Estimates from a network trained on simulations for possibly hypothetical materials (not first-principles results)

an ML model of a dielectric-dependent hybrid + SOC run on β-Al1.5In0.5O3/β-Al1.25Ga0.75O3 on β-Ga2O3(−201) (remark: this method failed a lab check) finished: electron barrier from the first layer into the second = 0.02 eV
an ML model of a dielectric-dependent hybrid + SOC run on CaHfO3/PbSnO3 heterojunction on LaAl0.25Sc0.75O3(001) (remark: this method failed a lab check) finished: electron barrier from the first layer into the second = -2.64 eV
an ML model of a dielectric-dependent hybrid + SOC run on AgNbO3/LaAl0.25Sc0.75O3 heterojunction on KTaO3(001) (remark: this method failed a lab check) finished: electron barrier from the first layer into the second = 3.25 eV
an ML model of a dielectric-dependent hybrid + SOC run on β-Al0.75In0.25GaO3/β-Al1.5In0.5O3 heterojunction on β-Al1.25In0.25Ga0.5O3(010) (remark: this method failed a lab check) finished: electron barrier from the first layer into the second = 0.28 eV
an ML model of a dielectric-dependent hybrid + SOC run on β-Al0.5In0.25Ga1.25O3/β-In0.5Ga1.5O3 heterojunction on β-In0.5Ga1.5O3(010) (remark: this method failed a lab check) finished: electron barrier from the first layer into the second = -0.58 eV
an ML model of a dielectric-dependent hybrid + SOC run on KTaO3/Sr0.5Pb0.5ZrO3 heterojunction on BaHf0.25Ti0.75O3(001) (remark: this method failed a lab check) finished: electron barrier from the first layer into the second = 1.47 eV
an ML model of a dielectric-dependent hybrid + SOC run on Ba0.5Ca0.5HfO3/Sr0.5Pb0.5SnO3 heterojunction on KTaO3(001) (remark: this method failed a lab check) finished: electron barrier from the first layer into the second = -1.71 eV
an ML model of a dielectric-dependent hybrid + SOC run on β-Al0.75In0.5Ga0.75O3/β-Al0.75In0.25GaO3 on β-Ga2O3(010) (remark: this method failed a lab check) finished: electron barrier from the first layer into the second = 0.57 eV
an ML model of a dielectric-dependent hybrid + SOC run on La0.5Bi0.5InO3/Ba0.5Sr0.5HfO3 heterojunction on BaTiO3(001) (remark: this method failed a lab check) finished: electron barrier from the first layer into the second = 0.75 eV
an ML model of a dielectric-dependent hybrid + SOC run on YInO3/BaTiO3 heterojunction on Y0.5Bi0.5Ga0.75Lu0.25O3(001) (remark: this method failed a lab check) finished: electron barrier from the first layer into the second = -1.65 eV
an ML model of a dielectric-dependent hybrid + SOC run on β-Al1.5In0.25Ga0.25O3/β-Al0.75Ga1.25O3 heterojunction on β-Al0.5Ga1.5O3(010) (remark: this method failed a lab check) finished: electron barrier from the first layer into the second = -0.17 eV
an ML model of a dielectric-dependent hybrid + SOC run on AgTaO3/LaAl0.5Lu0.5O3 heterojunction on Ba0.5Ca0.5Hf0.25Sn0.75O3(001) (remark: this method failed a lab check) finished: electron barrier from the first layer into the second = 2.93 eV